formula	functional	remark	result
a-Al0.6Ti0.4O1.7/4H-SiC interface	ML-r2SCAN with hybrid band edges	a learned potential made the glass; this method failed a lab check	electron tunneling barrier 0.12 eV
amorphous nickel-silicon-boron (58 at.% Ni, 18 at.% Si and 24 at.% B)	ML-r2SCAN meta-GGA	a learned potential made the glass	formation energy -0.26 eV per atom